Estimated by a model fitted to DFT

Task: estimate the ML-HSE06 result for the (O_Si + Ti_Si) complex in 4H-silicon carbide (remark: shallow levels aren't counted).
Answer: (+1/0) thermodynamic transition level above the valence band edge 1.09 eV